According to ML-r2SCAN with hybrid band edges, the Zr0.9Si0.1O2/ML tungsten disulfide interface (remark: a learned potential made the glass; this method failed a lab check) has a conduction-band offset (Zr0.9Si0.1O2 minus WS2) of 1.46 eV.
According to ML-r2SCAN with hybrid band edges, the Ni0.7Si0.3O0.95N0.24/silicon interface (remark: a learned potential made the glass; this method failed a lab check) has a conduction-band offset (Ni0.7Si0.3O0.95N0.24 minus Si) of 1.39 eV.
At the ML-r2SCAN with hybrid band edges level, the Lu0.6Ti0.4O1.7/4H-SiC interface (remark: a learned potential made the glass; this method failed a lab check) shows a conduction-band offset (Lu0.6Ti0.4O1.7 minus 4H-SiC) of -0.03 eV.
At the ML-r2SCAN with hybrid band edges level, the Al0.8Si0.2O0.64N0.64/SiGe interface (remark: a learned potential made the glass; this method failed a lab check) shows a conduction-band offset (Al0.8Si0.2O0.64N0.64 minus SiGe) of 1.75 eV.
According to ML-r2SCAN with hybrid band edges, amorphous Y0.9In0.1O1.29N0.14 on 4H-SiC (remark: a learned potential made the glass; this method failed a lab check) has a conduction-band offset (Y0.9In0.1O1.29N0.14 minus 4H-SiC) of -0.48 eV.
According to ML-r2SCAN with hybrid band edges, the Ho0.8Zr0.2O1.6/ML molybdenum ditelluride interface (remark: a learned potential made the glass; this method failed a lab check; 4f levels left out) has a conduction-band offset (Ho0.8Zr0.2O1.6 minus MoTe2) of 2.68 eV.
At the ML-r2SCAN with hybrid band edges level, the B0.6Zn0.4O0.79N0.34/gallium nitride interface (remark: a learned potential made the glass; this method failed a lab check) shows a conduction-band offset (B0.6Zn0.4O0.79N0.34 minus GaN) of 2.33 eV.
According to ML-r2SCAN with hybrid band edges, the zirconia/gallium phosphide interface (remark: a learned potential made the glass; this method failed a lab check) has a conduction-band offset (ZrO2 minus GaP) of 0.91 eV.
According to ML-r2SCAN with hybrid band edges, the Mg0.6Zr0.4O1.4/silicon interface (remark: a learned potential made the glass; this method failed a lab check) has a conduction-band offset (Mg0.6Zr0.4O1.4 minus Si) of 1.59 eV.
According to ML-r2SCAN with hybrid band edges, after melting in r2SCAN, the alumina/silicon interface (remark: this method failed a lab check) has a conduction-band offset (Al2O3 minus Si) of 1.56 eV.
According to ML-r2SCAN with hybrid band edges, amorphous Ti1O1.71N0.19 on Si (remark: a learned potential made the glass; this method failed a lab check) has a conduction-band offset (Ti1O1.71N0.19 minus Si) of -0.06 eV.
According to ML-r2SCAN with hybrid band edges, the Y0.9Ti0.1O1.55/ML molybdenum disulfide interface (remark: a learned potential made the glass; this method failed a lab check) has a conduction-band offset (Y0.9Ti0.1O1.55 minus MoS2) of 3.38 eV.
According to ML-r2SCAN with hybrid band edges, the Tm0.6P0.4O1.9/ML molybdenum diselenide interface (remark: a learned potential made the glass; this method failed a lab check; 4f levels left out) has a conduction-band offset (Tm0.6P0.4O1.9 minus MoSe2) of 2.79 eV.
According to ML-r2SCAN with hybrid band edges, the Y0.9N0.1O1.6/ML molybdenum diselenide interface (remark: a learned potential made the glass; this method failed a lab check) has a conduction-band offset (Y0.9N0.1O1.6 minus MoSe2) of 2.88 eV.
According to ML-r2SCAN with hybrid band edges, the lutetium tantalate/Si3Ge interface (remark: a learned potential made the glass; this method failed a lab check) has a conduction-band offset (LuTaO4 minus Si3Ge) of 1.46 eV.
According to ML-r2SCAN with hybrid band edges, amorphous Y0.8Pr0.2O1.5 on Si (remark: a learned potential made the glass; this method failed a lab check; 4f levels left out) has a conduction-band offset (Y0.8Pr0.2O1.5 minus Si) of 1.64 eV.
According to ML-r2SCAN with hybrid band edges, the Ta0.6La0.4O2.1/gallium nitride interface (remark: a learned potential made the glass; this method failed a lab check) has a conduction-band offset (Ta0.6La0.4O2.1 minus GaN) of 1.69 eV.
At the ML-r2SCAN with hybrid band edges level, the calcium zirconate/ML tungsten disulfide interface (remark: a learned potential made the glass; this method failed a lab check) shows a conduction-band offset (CaZrO3 minus WS2) of 2.88 eV.
At the ML-r2SCAN with hybrid band edges level, the Sm0.7Ba0.3O1.35/4H-SiC interface (remark: a learned potential made the glass; this method failed a lab check; 4f levels left out) shows a conduction-band offset (Sm0.7Ba0.3O1.35 minus 4H-SiC) of -0.37 eV.
At the ML-r2SCAN with hybrid band edges level, the Nb0.8Ca0.2O2.2/ML tungsten disulfide interface (remark: a learned potential made the glass; this method failed a lab check) shows a conduction-band offset (Nb0.8Ca0.2O2.2 minus WS2) of 0.39 eV.
According to ML-r2SCAN with hybrid band edges, the La0.6Nb0.4S1.9/gallium arsenide interface (remark: a learned potential made the glass; this method failed a lab check) has a conduction-band offset (La0.6Nb0.4S1.9 minus GaAs) of 0.90 eV.
At the ML-r2SCAN with hybrid band edges level, the La0.8Zr0.2O1.6/gallium nitride interface (remark: a learned potential made the glass; this method failed a lab check) shows a conduction-band offset (La0.8Zr0.2O1.6 minus GaN) of 1.75 eV.
At the ML-r2SCAN with hybrid band edges level, the Sm0.7Lu0.3O0.91N0.39/gallium nitride interface (remark: a learned potential made the glass; this method failed a lab check; 4f levels left out) shows a conduction-band offset (Sm0.7Lu0.3O0.91N0.39 minus GaN) of 0.70 eV.
According to ML-r2SCAN with hybrid band edges, the Ti0.9Ta0.1O1.49N0.37/germanium interface (remark: a learned potential made the glass; this method failed a lab check) has a conduction-band offset (Ti0.9Ta0.1O1.49N0.37 minus Ge) of 0.84 eV.
At the ML-r2SCAN with hybrid band edges level, amorphous Al0.9Hf0.1O1.55 on 4H-SiC (remark: a learned potential made the glass; this method failed a lab check) shows a conduction-band offset (Al0.9Hf0.1O1.55 minus 4H-SiC) of 1.06 eV.
At the ML-r2SCAN with hybrid band edges level, the Ga0.9Si0.1N1.03/germanium interface (remark: a learned potential made the glass; this method failed a lab check) shows a conduction-band offset (Ga0.9Si0.1N1.03 minus Ge) of 0.67 eV.
At the ML-r2SCAN with hybrid band edges level, the N2Si2O7/ML molybdenum diselenide interface (remark: a learned potential made the glass; this method failed a lab check) shows a conduction-band offset (N2Si2O7 minus MoSe2) of 1.47 eV.
According to ML-r2SCAN with hybrid band edges, the Sc0.9Hf0.1O1.55/ML molybdenum disulfide interface (remark: a learned potential made the glass; this method failed a lab check) has a conduction-band offset (Sc0.9Hf0.1O1.55 minus MoS2) of 2.76 eV.
According to ML-r2SCAN with hybrid band edges, the Ga0.5Hf0.5O1.27N0.32/4H-SiC interface (remark: a learned potential made the glass; this method failed a lab check) has a conduction-band offset (Ga0.5Hf0.5O1.27N0.32 minus 4H-SiC) of 0.02 eV.
At the ML-r2SCAN with hybrid band edges level, amorphous Be0.5Zr0.5O1.09N0.27 on SiGe (remark: a learned potential made the glass; this method failed a lab check) shows a conduction-band offset (Be0.5Zr0.5O1.09N0.27 minus SiGe) of 1.53 eV.
At the ML-r2SCAN with hybrid band edges level, the Si0.7Ga0.3O1.85/Ge7Sn interface (remark: a learned potential made the glass; this method failed a lab check) shows a conduction-band offset (Si0.7Ga0.3O1.85 minus Ge7Sn) of 3.31 eV.
According to ML-r2SCAN with hybrid band edges, the Al0.6Si0.4O1.7/gallium phosphide interface (remark: a learned potential made the glass; this method failed a lab check) has a conduction-band offset (Al0.6Si0.4O1.7 minus GaP) of 2.56 eV.